Learned estimates of DFT results.

According to ML-DFT-r2SCAN, CuS₆Ti₃ [#162] has an estimated band gap of 0.00 eV.
At the ML model of a dielectric-dependent hybrid + spin-orbit coupling level, β-(In₀.₁₂₅Ga₀.₈₇₅)₂O₃/β-AlIn₀.₅Ga₀.₅O₃, strained to β-Al₀.₂₅In₀.₂₅Ga₁.₅O₃ (010) (remark: this method failed a lab check) shows a hole barrier from the first layer into the second of 0.03 eV.